Estimates, from a fitted model

For each compound: ML-estimated thermal conductivity [W/(m K)]; ML-estimated formation enthalpy [eV per atom]
RbDyBi = 1.41 -0.65
Sr0.96La0.04TiO3 = 7.4 -3.48
Ca1.004Mg0.982Fe0.0101Hf0.0009Mn0.003C2O6 = 5.7 -2.39
Dy1.76La0.24Hf2O7 = 1.65 -3.86
HgRh2Se4 = 2.04 -0.44
EuFe3Te2F19 = 1.39 -2.58
BeGeAs2 = 37.1 -0.21
Sb2Os4Pd = 9.9 0.03
As2Sn3P2BeSi = 2.84 -0.18
BaS0.25O0.75 = 1.84 -2.74
InLi5O4 = 6.5 -2.05
Gd2Se2O7 = 2.54 -2.40
Cu0.75Ag0.2In0.96Sb0.04Te2 = 1.73 -0.31
EuFeBi2 = 4.76 -0.42
EuK5P3 = 1.19 -0.68
LiAlS2 = 10.4 -1.50
HfNa4O4 = 2.77 -2.44
Mn3W0.8Te0.2O6 = 2.17 -2.05
Cu3NbS3.06Se0.94 = 2.99 -0.68
TmSbO4 = 5.5 -2.72
Sr0.1Pb0.9O2 = 4.03 -1.11
MnI = 1.72 -0.51
Ca6As7Pd16 = 13.3 -0.80
TlAgS2 = 1.06 -0.19
SrCS3 = 1.01 -1.07
CaC = 11.1 -0.22
Zn0.06Cd0.94 = 75 -0.01
HfAl2Mo = 24.1 -0.40
LiTlF2 = 0.98 -2.37
BaY2S4 = 1.89 -2.46
Nd2SnS4 = 0.94 -1.81
Nb2HgPdSe7 = 1.27 -0.61